Estimates, from a fitted model

Columns: ML-estimated bandgap [electron volts]; ML-estimated volume modulus [GPa]
S₀.₉₆Se₁.₀₄Pt: 0.85 49.8
KEr₃P₂S₁₀: 2.89 40.1
Co4SnO8: 1.44 171
Ir₆In₃₂Se₀.₀₁S₂₀.₉₉: 1.46 61
BaCu₀.₉Ni₀.₁O₂: 1.29 87
Cs₂AgBiBr₅.₈I₀.₂ (Fm3̄m): 2.16 23.4
RbEuH₃: 2.17 18.6
CsBr₀.₉₉F₀.₀₁: 7.13 15.8
Sn₀.₁₅SGe₀.₈₅: 1.49 34.1
Pr₀.₉₅Gd₀.₀₅FeO₃: 2.07 174
As₁.₇₅P₀.₂₅O₅ (P2₁2₁2₁): 4.12 96
HfAs₂S₇: 2.06 18.8
CsBaCl₃: 7.68 21.1
Mn₀.₃₁Zn₀.₆₉S (F4̄3m): 3.43 70
Li₂Mg₁₄Ti₃As₁₄: 0.88 49.4
Hg₀.₉Zn₀.₁Te: 0.15 44.1